- C₁₄H₁₆O₈Se (space group P2₁): ML-r2SCAN+rVV10 hole DOS mass mdh 11 m_e
- Sr₂AlSi₃ (space group Imm2): ML-r2SCAN meta-GGA lightness (L*) 67